entry: Sn11Ge19 | ML-estimated transverse sound velocity | 2.49 km s⁻¹
entry: Tb2SnGe2 | ML-estimated transverse sound velocity | 2.35 km s⁻¹